Machine-learning estimates for known or invented materials

Calculations on Mn₁₄H₁₅Cl₂HgN₃ in P-1, triclinic with ML-r2SCAN+rVV10 shifted to the HSE06 gap yield a Δn(λ → ∞) of 0.164.